Predictions of a model fitted to DFT for known or invented materials.

When rubidium thallium indium bromide (RbTlIn2Br8) (#82) is calculated with ML-r2SCAN+rVV10 shifted to the HSE06 gap, the coefficient of direct absorption for 589 nm light is 0.0 per μm.
When Na10Zn4O9 (P-6m2) (at 300 K) is calculated with ML-r2SCAN, the cutoff frequency for 50% of the phonon heat transport is 56.9 cm-1.